{"compound": "PdCoO2 on β-Ga2O3(100)", "method": "ML-r2SCAN meta-GGA", "interface energy [J/m2]": 0.35}
{"compound": "RhO₂ on top of InAs(001)", "method": "ML-r2SCAN meta-GGA", "interface energy [J/m2]": -1.84}
{"compound": "MnAs on top of Si(110), with Ir segregation", "method": "ML-r2SCAN meta-GGA", "interface energy [J/m2]": 1.35}
{"compound": "CoAl on top of AlN(101̄0)", "method": "ML-r2SCAN meta-GGA", "interface energy [J/m2]": 2.44}